Crystal; Symmetry; System; Method; Remark; Result
a-Si0.55Ti0.26Y0.19O1.41N0.33; -; -; ML-r2SCAN; a learned potential made the glass; formation energy -2.74 eV/atom
LiSrYSe3; Cc; -; ML-HSE06 with spin-orbit coupling where it matters, averaged at 300 K, over all directions; -; mean hole mass in HSE06 0.80 mₑ
a-GeO2-SiO2-Ga2O3 (molar ratio 72.5:23.8:3.6); -; -; ML-r2SCAN; a learned potential made the glass; static dielectric constant 5.35
CsSiAsTe; C2/c, No. 15; carbon substitutional on arsenic (C_As); an ML model of the study of a defect (r²SCAN, against HSE06's band edges); further charges may be stable; defect's formation energy in mid-gap, under the growth that favours it 2.40 eV
amorphous Fe46B19Zr18Co17 alloy; -; -; ML-r2SCAN; a learned potential made the glass; formation energy -0.07 eV/atom
1L WS2/Cu(110); -; -; ML-r²SCAN+rVV10 with HSE06 band edges; this method failed a lab check; electron barrier 0.56 eV
Re(0001)/SrHfO3(001); -; -; ML-r²SCAN+rVV10 with HSE06 band edges; -; electron barrier 1.84 eV
iron; I41/amd, No. 141; dilute Mg dopant; ML-r2SCAN; -; heat of solution from its element 1.08 eV